Values estimated by a neural network for known or invented materials (not simulated directly).

ML-r2SCAN+rVV10 predicts that the Ni2B (112)/Ga (010) interface (remark: this method failed a lab check) has a work of separation of 3.0 J/m².
ML-r2SCAN+rVV10 predicts that Zn(0001) on Mo2B(101) (CuAl2 structure) (remark: this method failed a lab check) has a work of separation of 3.1 J/m².
ML-r2SCAN+rVV10 predicts that W(110) on OsO2(101) (rutile structure) (remark: this method failed a lab check) has a work of separation of 4.2 J/m².
ML-r2SCAN+rVV10 gives the TaC (110)/Os (0001) interface (remark: this method failed a lab check) a work of separation of 5.3 J/m².
ML-r2SCAN+rVV10 predicts that the Ta-terminated Ta2N (0001)/Ni (001) interface (remark: this method failed a lab check) has a work of separation of 5.9 J/m².
ML-r2SCAN+rVV10 predicts that the Mo-terminated Mo3Si (110)/Rh (111) interface (remark: this method failed a lab check) has a work of separation of 5.2 J/m².
ML-r2SCAN+rVV10 predicts that the LiGaO2 (010)/AgMg (110) interface (remark: this method failed a lab check) has a work of separation of 1.5 J/m².
ML-r2SCAN+rVV10 predicts that the ReB2 (10−10)/Ta (110) interface (remark: this method failed a lab check) has a work of separation of 5.8 J/m².
ML-r2SCAN+rVV10 predicts that the Ta2C (01−11)/AgMg (110) interface (remark: this method failed a lab check) has a work of separation of 2.4 J/m².
ML-r2SCAN+rVV10 predicts that the LiTaO3 (10−10)/Y (0001) interface (remark: this method failed a lab check) has a work of separation of 2.2 J/m².
ML-r2SCAN+rVV10 gives Al(111) on TaN-ended Ta2N(−12−11) (ε-Fe2N structure) (remark: this method failed a lab check) a work of separation of 3.1 J/m².
ML-r2SCAN+rVV10 predicts that Mg(0001) on AlF3(11−20) (rhombohedral trifluoride structure) (remark: this method failed a lab check) has a work of separation of 0.4 J/m².
ML-r2SCAN+rVV10 predicts that the LiYF4 (112)/V (110) interface (remark: this method failed a lab check) has a work of separation of 0.8 J/m².
ML-r2SCAN+rVV10 gives the WO3 (−101)/NiAl (110) interface (remark: this method failed a lab check) a work of separation of 0.8 J/m².
ML-r2SCAN+rVV10 predicts that the Re-terminated ReB2 (0001)/NiAl (110) interface (remark: this method failed a lab check) has a work of separation of 4.3 J/m².
ML-r2SCAN+rVV10 gives the baddeleyite-structured ZrO2 (−111)/La (001) interface (remark: this method failed a lab check) a work of separation of 1.6 J/m².
ML-r2SCAN+rVV10 gives Cu(111) on Pt2Si(101) (ThH2 structure) (remark: this method failed a lab check) a work of separation of 2.9 J/m².
ML-r2SCAN+rVV10 predicts that Au(111) on Ti2N(111) (anti-rutile structure) (remark: this method failed a lab check) has a work of separation of 2.7 J/m².
ML-r2SCAN+rVV10 predicts that the NaF (001)/Ca (111) interface (remark: this method failed a lab check) has a work of separation of 0.3 J/m².
ML-r2SCAN+rVV10 gives Al3Sc(111) on SrO(110) (rock salt structure) (remark: this method failed a lab check) a work of separation of 1.5 J/m².
ML-r2SCAN+rVV10 predicts that the corundum-structured Al2O3 (01−12)/CuAu (101) interface (remark: this method failed a lab check) has a work of separation of 1.0 J/m².
ML-r2SCAN+rVV10 gives the TiSi-terminated Ti5Si3 (0001)/Os (0001) interface (remark: this method failed a lab check) a work of separation of 4.7 J/m².
ML-r2SCAN+rVV10 gives Cu3Au(111) on RuO2(110) (rutile structure) (remark: this method failed a lab check) a work of separation of 1.8 J/m².
ML-r2SCAN+rVV10 gives Au(001) on MgWO4(−111) (wolframite structure) (remark: this method failed a lab check) a work of separation of 0.5 J/m².